rhombohedral Fr<sub>2</sub>CaSb<sub>2</sub>O<sub>7</sub> (R3) by ML-r2SCAN shifted to the HSE06 gap -> Abbe's number 34
monoclinic PbCoSiO<sub>4</sub> (Cc) by ML-r2SCAN+U shifted to the HSE06 gap -> Abbe's number 25
tetragonal BaPbCl<sub>4</sub> (I4<sub>1</sub>/amd) by ML-r2SCAN+rVV10 shifted to the HSE06 gap -> Abbe's number 29
monoclinic Ra<sub>2</sub>ZnGa<sub>11</sub>BiO<sub>21</sub> (Cm) by ML-r2SCAN shifted to the HSE06 gap with spin–orbit coupling -> Abbe's number 32
triclinic C<sub>18</sub>H<sub>17</sub>ClO<sub>2</sub>S (P-1) by ML-r2SCAN+rVV10 shifted to the HSE06 gap -> Abbe's number 21
triclinic RbPbBiCl<sub>6</sub> (P-1) by ML-r2SCAN shifted to the HSE06 gap with spin–orbit coupling -> Abbe's number 15
Cs6CdBr8 (Fm-3m) by ML-r2SCAN+rVV10 shifted to the HSE06 gap -> Abbe's number 34
monoclinic C<sub>12</sub>H<sub>12</sub>Br<sub>2</sub>CuN<sub>2</sub> (C2/c) by ML-r2SCAN+rVV10 shifted to the HSE06 gap -> Abbe's number 18
trigonal KTlCaCl<sub>6</sub> (P312) by ML-r2SCAN+rVV10 shifted to the HSE06 gap -> Abbe's number 22
CsAg2SbCl6 (R-3) by ML-r2SCAN+rVV10 shifted to the HSE06 gap -> Abbe's number 19
triclinic K<sub>8</sub>Bi<sub>3</sub>AsAu<sub>4</sub>Br<sub>24</sub> (P1) by ML-r2SCAN shifted to the HSE06 gap with spin–orbit coupling -> Abbe's number 6.0
tetragonal Tl<sub>2</sub>Ga<sub>3</sub>ReI<sub>5</sub>Cl<sub>8</sub> (I4mm) by ML-r2SCAN+rVV10 shifted to the HSE06 gap -> Abbe's number 15